A fitted model's guesses for possibly hypothetical materials

SrCa5Mg4SiTe8 (Pnma), (210) surface, from the bulk band edges
functional: ML-hybrid DFT (HSE06)
valence band maximum below the vacuum level: 4.1 eV

lithium iron selenide LiFeSe2 (Cc, no. 9), temperature: 300
functional: ML-r2SCAN+rVV10
lattice contribution to the thermal conductivity at 300 K (directional average, single isotope per element, r2SCAN + BTE): 5 W/(m·K)

Cu7Zn (Fm-3m), Cu migration by the vacancy mechanism, path: the easiest
functional: ML-r2SCAN on a learned potential's paths
E_mig: 0.7 eV

K3AlIn2Ga2SiTe12 (I4/mcm, no. 140)
functional: ML-r2SCAN+rVV10
predicted bandgap: 1.1 eV

W3Co on amorphous HfSiO4
functional: ML-DFT (r2SCAN)
remark: a learned potential made the glass
unrelaxed W_sep: 1.8 J/m^2

crystalline Mo3ZnN4 on amorphous HfO2
functional: ML-DFT (r2SCAN)
remark: a learned potential made the glass
unrelaxed W_sep: 2.1 J/m^2

indium platinum oxide In2Pt4O11 (C2221, no. 20)
functional: ML-DFT (r2SCAN)
B0: 197 GPa

Cu5Ag3Hg10Pd2Pt20 (Cm, no. 8)
functional: ML-DFT (r2SCAN)
ΔHf: -0.1 eV/atom

Al0.125Ga0.875As/Al0.625Ga0.375As0.375P0.625 on GaAs(001)
functional: ML-HSE06 with spin–orbit coupling
remark: this method failed a lab check
conduction band offset (Al0.625Ga0.375As0.375P0.625 relative to Al0.125Ga0.875As): -0.1 eV

melt-quenched amorphous Mg-Si-Ti-Sc-O-N (cation ratio Mg:Si:Ti:Sc = 75:15:6:4, N/(N+O) = 0.28)
functional: an ML model of a learned potential
density: 3.0 g/cm³

MgIn on a Ge (111) substrate
functional: ML-DFT (r2SCAN)
interface energy per unit area: 0.4 J/m^2

Hg2PdO4 (P4/ncc), (110) surface, from the bulk band edges
functional: ML-DFT (r2SCAN)
valence band maximum below the vacuum level: 5.9 eV